Estimated by a model fitted to DFT

A defect pair of chlorine in an interstitial position and a magnesium atom occupying an aluminum lattice site in rhombohedral LaAlO3 (R-3c) was studied in ML-estimated HSE06 hybrid DFT (remark: shallow levels aren't counted), where its (-1/-2) thermodynamic transition level below the conduction band edge equals 1.95 eV.
Within ML-estimated HSE06 hybrid DFT, a defect pair of sodium in an interstitial position and a carbon atom occupying a nitrogen lattice site in wurtzite GaN (P6_3mc) (remark: shallow levels aren't counted) is found to have a donor ionization energy (+1/0) of 2.87 eV.
Within ML-predicted HSE06 hybrid DFT, a defect pair of a calcium atom occupying a gallium lattice site and a carbon atom occupying a gallium lattice site in beta-Ga2O3 (C2/m) (remark: shallow levels aren't counted) is found to have a donor ionization energy (+1/0) of 3.21 eV.
Within ML-estimated HSE06 hybrid DFT, a defect pair of a strontium atom occupying a tungsten lattice site and an indium atom occupying a tungsten lattice site in 2H-WSe2 (P6_3/mmc) (remark: shallow levels aren't counted) is found to have a (0/-1) thermodynamic transition level below the conduction band edge of 1.06 eV.
Within estimated HSE06 hybrid DFT, a defect pair of a titanium atom occupying a boron lattice site and a nitrogen antisite on the boron site in h-BN (P6_3/mmc) (remark: shallow levels aren't counted) is found to have a (-1/-2) thermodynamic transition level below the conduction band edge of 0.12 eV.
Within ML-HSE06 hybrid DFT, a defect pair of a tantalum atom occupying a zirconium lattice site and an arsenic atom occupying an oxygen lattice site in monoclinic ZrO2 (remark: shallow levels aren't counted) is found to have a (0/-1) thermodynamic transition level below the conduction band edge of 0.46 eV.
A defect pair of a lithium atom occupying an aluminum lattice site and a beryllium atom occupying an aluminum lattice site in alpha-Al2O3 (R-3c) was studied in surrogate HSE06 hybrid DFT (remark: shallow levels aren't counted), where its donor ionization energy (+1/0) equals 7.24 eV.
Within ML-predicted HSE06 hybrid DFT, interstitial Be next to interstitial Fe in diamond-cubic Ge (Fd-3m) (remark: shallow levels aren't counted) is found to have a donor ionization energy (+1/0) of 0.2 eV.